Surrogate-model predictions

Within estimated r2SCAN+rVV10, R-3c NaNO3(10-11) on P63/mmc CuAlO2(11-20) is found to have a work of interfacial separation of 0.49 J/m^2.

the Zr3O(10-11) (R-3c)/CdP2(100) (Pna2_1) interface was studied in estimated r2SCAN+rVV10 (remark: this method failed a lab check: work of separation), where its work of interfacial separation equals 2.24 J/m^2.

Within estimated r2SCAN+rVV10, the Er(10-10) (P6_3/mmc)/NiWO4(120) (P2/c) interface (remark: this method failed a lab check: work of separation) is found to have a work of interfacial separation of 3.94 J/m^2.

Within estimated r2SCAN+rVV10, Mo(110) on N-ended TaN(11−21) (ε-TaN structure) (remark: this method has passed no lab check, and failed one on pairs that react) is found to have a work of separation (WoS) of 3.77 J/m^2.

the WB2(0001) (P6_3/mmc)/Cr3Si(110) (Pm-3n) interface was studied in estimated r2SCAN+rVV10, where its work of interfacial separation equals 5.76 J/m^2.

Sc(0001) in contact with ζ-Fe2N-structured Mo2C(110) was studied in estimated r2SCAN+rVV10 (remark: this method has passed no lab check, and failed one on pairs that react), where its work of separation (WoS) equals 4.02 J/m^2.

Within estimated r2SCAN+rVV10, the MoP(10-10) (P-6m2)/TaN(11-20) (P-62m) interface is found to have a work of interfacial separation of 1.29 J/m^2.

Within estimated r2SCAN+rVV10, the Mg2PN3(100) (Cmc2_1)/MoS2(0001) (P6_3/mmc) interface is found to have a work of interfacial separation of 0.48 J/m^2.

the Pb(110) (Fm-3m)/NbN(10-12) (P-6m2) interface was studied in estimated r2SCAN+rVV10, where its work of interfacial separation equals 2.37 J/m^2.

Within estimated r2SCAN+rVV10, the Al(100) (Fm-3m)/ZrC(100) (Fm-3m) interface is found to have a work of interfacial separation of 2.24 J/m^2.

Within estimated r2SCAN+rVV10, Ni(001) on CoSi(110) (FeSi structure) (remark: this method has passed no lab check, and failed one on pairs that react) is found to have a work of separation (WoS) of 4.18 J/m^2.

Within estimated r2SCAN+rVV10, the CoSi(110) (P2_13)/Au(111) (Fm-3m) interface is found to have a work of interfacial separation of 2.45 J/m^2.